Estimates, from a fitted model

ML-estimated lowest direct gap [electron volts]:
Ag$_{2}$Sb$_{4}$O$_{11}$ | 2.2
Mo$_{0.97}$La$_{0.03}$S$_{2}$ | 1.7
NiAg2P2O7 [P-1] | 3.4
HfScNF4 | 5.0
K$_{2}$AgErBr$_{5.44}$I$_{0.56}$ | 4.1
Ni$_{2}$CoAl$_{4}$S$_{9}$ | 1.3
Si2Ru | 1.0
Pb0.5Sr0.5Ti0.99Mn0.01O3 [P4mm] | 3.6
GeO0.3Se0.7 [Pnma] | 1.5
Cs$_{0.83}$Cu$_{0.17}$I | 4.1
BiO$_{0.05}$Se$_{0.95}$I | 1.3
PbSn$_{6}$Te$_{10}$ | 0.38
Sn$_{0.99}$In$_{0.01}$S | 1.3
Sb$_{2}$Te$_{2.88}$Se$_{0.12}$ | 0.23
Sb$_{1.98}$Bi$_{0.02}$Se$_{3}$ | 1.2
Al4In5GaAs10 | 1.5
Ga$_{3}$Ca$_{3}$N$_{5}$ | 3.3
YLu$_{3}$O$_{6}$ | 5.8
CdF$_{1.25}$H$_{0.75}$ | 4.3
Eu$_{2}$AsI | 1.5
Ba$_{0.38}$Ca$_{0.62}$TiO$_{3}$ | 3.8
InAl$_{2}$P$_{3}$ | 2.6
Ba$_{0.78}$Sr$_{0.22}$TiO$_{3}$ | 3.6
PtSe [P4$_{2}$/mmc, tetragonal] | 1.2
Fe4In5GaP10 | 0.9